None of the values below was calculated or measured; each is a machine-learned estimate of what the named method would yield. Some random noise has been added.

Q: What is the estimated HSE06 association energy for neutral defects (positive = bound) for the Mn-S pair (Mnᵢ–Sᵢ) in CuAu-I ordered In₀.₅Ga₀.₅As (P4̄m2, #115, an ordered alloy)? A: about 0.95 eV.
The estimated r²SCAN result for the minimum segregation energy (interface minus semiconductor interior, at the most favourable site) of one vanadium atom in an interstitial position at the a-Nb2O5/Si(001) interface (remark: an idealized interface; a learned potential made the glass) is about -0.25 eV.
We report the estimated r²SCAN solute segregation energy (energy with the dopant at its preferred interface site less that with it in the semiconductor) for the B interstitial in the interfacial region of NbGe2/Si(110) (remark: an idealized interface) as -3.9 eV.
The short answer is that the estimated r²SCAN interfacial dopant segregation energy for an interface between Ru (hcp) and Ge(111) containing B at an interstitial site (remark: an idealized interface) is -3.80 eV.
Within the estimated r2SCAN+rVV10 approximation, the interfacial work of separation (both surfaces relaxed, impurity retained by the one that binds it more strongly) for C-ended tungsten carbide-type WC(0001) coated with Ag(111), with 5.9 atoms/nm² of B at the boundary (remark: this method has passed no lab check, and failed one on pairs that react) takes the value about 1.4 J m⁻².
Our estimated r2SCAN+rVV10 estimate of the work of separation (relaxed, with the impurity staying on whichever surface gives the lower energy) for Sb(0001) bonded to Sr-ended cubic perovskite-type SrMoO3(001) with a sheet density of 6.4e14 H atoms per cm² in between (remark: this method has passed no lab check, and failed one on pairs that react) is 0.6 J m⁻².
This section concerns Sb at a site normally held by Si at an interface site in the Pt2Si (ThH2 type)/SiGe(001) stack (remark: an idealized interface), whose interface segregation energy (lowest-energy interface site minus semiconductor bulk site) in estimated r²SCAN is 0.0 eV.
Method: estimated r²SCAN; property: segregation energy (dopant energy at the best interface site minus that inside the semiconductor); structure: the Ta_i defect at the interface between Cu and Si(111) (remark: an idealized interface); value: -1.4 eV.
System: the YIn (relaxed from COD 1539397)/Ge(110) interface with a single Sb atom replacing Ge (remark: an idealized interface); functional: estimated r²SCAN; bulk-to-interface transfer energy (dopant energy at the best interface site minus that in the semiconductor): -0.7 eV.
